Compound  Method  Remark  Work of adhesion [J m-2]
bilayer CdF4  ML-r²SCAN+rVV10  this method failed a lab check  0.360
two-layer InBr3  ML-r²SCAN+rVV10  this method failed a lab check  0.176